Learned estimates of DFT results for known or invented materials.

Mn₂Ti₄Y(112̄0) surface in R3̄m
functional: ML-DFT (r2SCAN)
vacuum work function: 3.90 eV

Nb₁₀Si₆Be in P3̄1m
functional: ML-DFT (r2SCAN)
intrinsic resistivity at 300 K: 44.0 μΩ-cm

Mn₃Cr on a-HfO₂
functional: ML-DFT (r2SCAN)
remark: a learned potential made the glass
unrelaxed work of separation: 2.92 J/m²

Nb2Cu6SiPt in R-3m
functional: ML-r2SCAN+D4
predicted Eg: 0.00 eV

Pd₅Rh₂La₄ in P2/m
functional: ML-DFT (r2SCAN)
predicted Eg: 0.00 eV

hexagonal gallium nitride (0001)A with an antimony telluride (0001) overlayer
functional: ML-r2SCAN+rVV10 with HSE06 band edges
VBM of the film relative to the substrate: 2.48 eV

Cmcm NbB(010) on C2/m GaTe(20-1)
functional: ML-r2SCAN+rVV10 with HSE06 band edges
remark: this method failed a lab check
Schottky barrier Φn: 1.04 eV

copper-titanium glass (61 at.% Cu and 39 at.% Ti)
functional: ML-DFT (r2SCAN)
remark: a learned potential made the glass; the modulus is about 15% above a fully relaxed glass's
tensile modulus: 99 GPa

Cr in Fd3̄m, dilute solid solution of silicon
functional: ML-DFT (r2SCAN)
solution energy relative to the elemental solute: -0.65 eV

tantalum(110) on rutile-type zinc fluoride (110)
functional: ML-r2SCAN+rVV10 with HSE06 band edges
Schottky barrier Φn: 1.39 eV

amorphous Ta36Ge33Cu23Y8 oxynitride with 23% N
functional: an ML model of a learned potential
ρ_mass: 5.64 g/cm³

La7Rh3 in P63mc
functional: ML-DFT (r2SCAN)
bulk modulus K: 44.2 GPa

Cr₅V₅Te₆ in P1, Cr vacancy hopping, path: the easiest
functional: ML-r2SCAN on a learned potential's paths
activation energy for migration: 1.52 eV

SrSb₂F₁₂ in P1̄, Te_{Sb} center
functional: ML-hybrid DFT (HSE06)
remark: further charges may be stable
trap level Et − Ev (+/0): 4.49 eV

iron-tungsten glass (76 at.% Fe and 24 at.% W, 2.924 g/cm3)
functional: ML-r2SCAN+rVV10
remark: a learned potential made the glass
formation energy per atom (E_form): 0.50 eV atom⁻¹

MnGeSi₂N₅(011) surface in P2₁/c, from the bulk band edges
functional: ML-DFT (r2SCAN)
E_vac − E_VBM: 5.40 eV